Machine-learning estimates, not calculations

Crystal; Symmetry; System; Functional; Eb (Lu_Hf′ + Re_Zr′ → (Lu_Hf-Re_Zr)′′, > 0 is attractive) [eV]
HfZrO4 (HZO); Pc, monoclinic; (Lu_Hf–Re_Zr) defect complex, ordered alloy; ML-estimated HSE06; -0.04